Estimates, from a fitted model

Columns: ML-estimated volume per atom [Å³]; ML-estimated bulk modulus [GPa]
Cs3Sb0.94Bi1.06Cl9: 33.5 15.3
CoH8C2S2O4Cl2: 12.60 16.4
Yb4Ge2S3O7: 14.38 122
NaNi2BrO2: 15.30 45.5
Nd-Al-Sn compound NdAl2Sn2: 25.1 64
Sr3Be2Hf3H2O12: 11.49 122
sodium europium fluoride (NaEu3F10): 13.28 72
Pb(W3Se4)2: 21.6 51
PAsH4N2O4: 10.20 25.1
Rb4GeSe4: 35.5 16.0
Ba3Se4I2: 35.6 25.6
mercury molybdenum nitride (Hg3MoN4): 16.09 96
K3Al3Si2I20: 41.9 9.5
Zn0.61Mn0.45Fe1.843Co0.097O4: 10.77 173
La5As2C2: 25.6 70
MgSb6Te10: 31.5 37.3